# ML estimates for real and hypothetical materials (not first-principles results)

With ML-r2SCAN+rVV10, we obtain for the (110) surface of SrNb2O6 (Pnma) a surface energy of 1.14 J/m².

Calculations on the (10-11) Rh3IrGaGe3 surface (R3, no. 146) with ML-r2SCAN yield a surface energy of 1.37 J/m².

Calculations on the (311) Rb6Ga12Ge13Si4Sb5 surface (F-43m, no. 216) with ML-r2SCAN+rVV10 yield a surface energy of 0.74 J/m².

Calculations on the (100) In2WO3 surface (Cmcm, no. 63) with ML-r2SCAN yield a surface energy of 0.20 J/m².

Calculations on the (101) MgCo surface (P4/mmm, no. 123) with ML-r2SCAN yield a surface energy of 1.18 J/m².

Calculations on the (001) surface of Mn2CoRu2B2 (Cmmm) with ML-r2SCAN yield a surface energy of 2.71 J/m².

With ML-r2SCAN, we obtain for the (10-10) surface of GaAl7Sb8 (P3m1) a surface energy of 0.59 J/m².

Calculations on the (111) CaLa3O4Mo3 surface (Amm2, no. 38) with ML-r2SCAN yield a surface energy of 1.15 J/m².

Calculations on the (10-11) YbMg2FeH8 surface (P-3m1, no. 164) with ML-r2SCAN yield a surface energy of 0.62 J/m².

With ML-r2SCAN, we obtain for the (100) surface of Sr6PbO8 (P4/m) a surface energy of 0.69 J/m².

With ML-r2SCAN, we obtain for the (110) LaRh3PtSi surface (P422, no. 89) a surface energy of 1.83 J/m².

Calculations on the (001) Ca16PS15 surface (Fmm2, no. 42) with ML-r2SCAN yield a surface energy of 0.58 J/m².

Calculations on the (111) NaPt2 surface (Fd-3m, no. 227) with ML-r2SCAN yield a surface energy of 1.29 J/m².

With ML-r2SCAN, we obtain for the (112) Mn3Pd surface (P4/mmm, no. 123) a surface energy of 1.66 J/m².

With ML-r2SCAN, we obtain for the (010) strontium zirconate surface (Pbam, no. 55) a surface energy of 1.22 J/m².

Calculations on the (41-50) PtTe surface (R3m, no. 160) with ML-r2SCAN yield a surface energy of 0.50 J/m².

Calculations on the (110) Pd8Al surface (I4/mmm, no. 139) with ML-r2SCAN yield a surface energy of 1.64 J/m².

Calculations on the (001) Cs2LaBiS4 surface (P2/m, no. 10) with ML-r2SCAN+rVV10 yield a surface energy of 0.41 J/m².

Calculations on the (221) surface of MnLa3 (Pm-3m) with ML-r2SCAN yield a surface energy of 0.75 J/m².

Calculations on the (210) Ca2(SO4)S surface (Pbcm, no. 57) with ML-r2SCAN yield a surface energy of 0.43 J/m².

Calculations on the (001) surface of LaLuPt (P4/nmm) with ML-r2SCAN yield a surface energy of 0.74 J/m².

Calculations on the (11-20) LaZnGa surface (P63mc, no. 186) with ML-r2SCAN yield a surface energy of 1.13 J/m².

Calculations on the (116) surface of Ca3UN4 (I4/mmm) with ML-r2SCAN+rVV10 yield a surface energy of 1.24 J/m².

With ML-r2SCAN, we obtain for the (011) surface of K3TiO4 (P2/c) a surface energy of 0.37 J/m².